Ga2KRbF8 (space group No. 82) | ML-r2SCAN (remark: without LO-TO splitting) | highest-frequency Γ mode without LO–TO splitting 611 cm-1
Ba2SnO4 (space group P4/mmm) | ML-r2SCAN+D4 (remark: without LO-TO splitting) | highest-frequency Γ mode without LO–TO splitting 644 cm-1